These calculated values have been blurred a little, so none is exact

Calculations on diffusing He interstitials in TaC (rock-salt) with approximate r2SCAN yield a kinetic barrier to long-range diffusion (in all three dimensions) of 0.59 eV.
With approximate r2SCAN, we obtain for Ge migration by the interstitial mechanism in Cu2O (space group Pn-3m) (cuprite, charge 0) (remark: The lowest form's or the saddle's largest moves, in the smaller cell and then in HSE06, add up to over 0.8 Å, so HSE06's value is less sure) a diffusion barrier (in all three dimensions) of 0.96 eV.
With approximate r2SCAN, we obtain for Ru(i) in the +1 charge state in InGaAs2 (ordered zinc-blende, unpaired electrons: 1) (remark: The search reached its limit of time before it had tried every likely hop, so a lower path is likelier than usual) a long-range migration barrier (within the (0 0 1) plane) of 0.45 eV.
With approximate HSE06, we obtain for the interstitial Ta atom in charge state +5 in HfO2 (space group P21/c) (monoclinic) a migration barrier (along [1 0 1]) of 2.75 eV.
With approximate r2SCAN, we obtain for C_int^0 in GaSb (space group F-43m) (zinc-blende) an activation energy for migration (in all three dimensions) of 0.19 eV.
Calculations on the Ag interstitial, q = +1 in La2O3 (space group P-3m1) (hexagonal) with approximate r2SCAN yield a diffusion barrier (within the (0 0 1) plane) of 0.9 eV.
Calculations on Br atom at an interstitial site in charge state -1 in zinc-blende AlAs with approximate r2SCAN yield a migration energy (in all three dimensions) of 0.61 eV.
With approximate HSE06, we obtain for diffusing La interstitials [+3] in GeO2 (space group P3121) (α-quartz) a migration barrier (along [0 0 1]) of 0.58 eV.